A fitted model's guesses for materials that may not exist

compound  functional  remark  ideal work of separation [J/m2]
monoclinic AlGa3N4(010) [wurtzite (11-20)] covered by hexagonal WC(10-11)  ML-r²SCAN+rVV10  this method failed a lab check  2.8
orthorhombic Bi2TeO6(110) covered by cubic Ag3PO4(110)  ML-r²SCAN+rVV10  this method failed a lab check  1.2
tetragonal CuGaS2(103) covered by cubic CuI(110)  ML-r²SCAN+rVV10  this method failed a lab check  0.6
orthorhombic Sr2PdO3(001) covered by tetragonal Sn(100)  ML-r²SCAN+rVV10  this method failed a lab check  0.7
P-3m1 MgBr2(0001) on P42/mnm GeO2(110), fit 2  ML-r²SCAN+rVV10  this method failed a lab check  0.2
orthorhombic Bi2SiO5(110) covered by rhombohedral LaCuO2(01-12)  ML-r²SCAN+rVV10  this method failed a lab check  0.9
orthorhombic BaPdS2(110) covered by hexagonal Pt2B(10-10)  ML-r²SCAN+rVV10  this method failed a lab check  1.3
P2/c ZnWO4(010) on P-62m SrP(10-10)  ML-r²SCAN+rVV10  this method failed a lab check  1.2